Machine-learning estimates, not calculations

{"compound": "ZrIr3(111) [Pm-3m]/palladium silicide (0001) [P-62m] stack", "method": "ML-predicted r²SCAN+rVV10", "work of separation [J/m2]": 3.8}
{"compound": "Fm-3m PbS(100) on Fm-3m NaF(100)", "method": "ML-predicted r²SCAN+rVV10", "work of separation [J/m2]": 0.3}